A fitted model's guesses

We ran ML-r²SCAN on FeYTeO₆ (space group P-31c, trigonal) and found that its estimated minimum direct band gap is 2.17 eV. When Ra₄BaS₅ (space group C2/m, monoclinic) is calculated with ML-HSE06, the estimated minimum direct band gap is 3.32 eV. When Sm2P4O9 (space group P-1) is calculated with ML-HSE06 (remark: 4f levels left out), the estimated minimum direct band gap is 4.55 eV. We ran ML-r²SCAN+rVV10 on SnTiO₄ (space group I4₁/a, tetragonal) and found that its estimated minimum direct band gap is 3.12 eV. When TiGd₂O₅ (space group P2₁/c, monoclinic) is calculated with ML-r²SCAN, the estimated minimum direct band gap is 4.16 eV. We ran ML-optB86b-vdW on SbPSe3 (space group Ama2) and found that its estimated minimum direct band gap is 0.81 eV. When ScRb₂SbS₄ (space group R-3m, rhombohedral) is calculated with ML-HSE06, the estimated minimum direct band gap is 2.37 eV. We ran ML-HSE06 on Cd₂CaRb₂Te₄ (space group C2/m, monoclinic) and found that its estimated minimum direct band gap is 2.19 eV. When PuNa₂Rb₃O₆ (space group C2/m, monoclinic) is calculated with ML-r²SCAN, the estimated minimum direct band gap is 2.13 eV. When Y2NiSiO6 (space group Pna21) is calculated with ML-r²SCAN+U, the estimated minimum direct band gap is 3.82 eV. When Fe₄Zn₂Te₄Se₃S (space group Ama2, orthorhombic) is calculated with ML-HSE06, the estimated minimum direct band gap is 1.49 eV. We ran ML-r²SCAN on Sn₂Cr₃MnF₁₆ (space group C2/m, monoclinic) and found that its estimated minimum direct band gap is 1.54 eV. We ran ML-r²SCAN on Rb2CaCdF6 (space group P4/nbm) and found that its estimated minimum direct band gap is 5.64 eV. When Ta2O3(TeO3)2 (space group P21/c) is calculated with ML-r²SCAN, the estimated minimum direct band gap is 3.72 eV. We ran ML-r²SCAN+rVV10 on CrScBa₂Se₅ (space group Cmc2₁, orthorhombic) and found that its estimated minimum direct band gap is 0.84 eV. When CuN₂F₂ (space group C2/m, monoclinic) is calculated with ML-r²SCAN+rVV10, the estimated minimum direct band gap is 1.78 eV.